Surrogate-model predictions

BaF₂ (111) [Fm3̄m] on top of TlCl (110) [Pm3̄m] | ML-estimated r²SCAN+rVV10 | work of separation 0.39 J/m²
I4/mmm WSi2(101) on Fm-3m ZrN(100) | ML-estimated r²SCAN+rVV10 | work of separation 2.41 J/m²
ZrTe (101̄0) [P6̄m2] on top of Ir₂Si (100) [Pnma] | ML-estimated r²SCAN+rVV10 | work of separation 2 J/m²
Re(0001) on BN(0001) (layered boron nitride structure) | ML-estimated r²SCAN+rVV10 (remark: this method failed its lab check) | work of separation 0.57 J/m²
Fm-3m Ag(110) on Fd-3m Y2Ti2O7(110) | ML-estimated r²SCAN+rVV10 (remark: this method failed a lab check: work of separation) | work of separation 0.69 J/m²
Cr (110)/Ti₅Si₃ (101̄0) (Mn5Si3 type) | ML-estimated r²SCAN+rVV10 (remark: this method has passed no lab check, and failed one on pairs that react) | work of separation 4.51 J/m²
LiGa (110) [Fd3̄m] on top of SrN₂O₆ (110) [Pa3̄] | ML-estimated r²SCAN+rVV10 (remark: this method failed a lab check: work of separation) | work of separation 1 J/m²
P63/mcm Ti5Si3(10-10) on P63/mmc TiSe(10-10) | ML-estimated r²SCAN+rVV10 | work of separation 2.57 J/m²
YPt₃ (110) [Pm3̄m] on top of Ir (110) [Fm3̄m] | ML-estimated r²SCAN+rVV10 | work of separation 4.42 J/m²
LaOBr (001) [P4/nmm] on top of AgGaS₂ (101) [I4̄2d] | ML-estimated r²SCAN+rVV10 | work of separation 0.23 J/m²
Cs (110) [Im3̄m] on top of BN (0001) [P6₃/mmc] | ML-estimated r²SCAN+rVV10 (remark: this method failed a lab check: work of separation) | work of separation 0.26 J/m²
TaB (001) [Cmcm] on top of PtSb (101̄0) [P6₃/mmc] | ML-estimated r²SCAN+rVV10 | work of separation 2.62 J/m²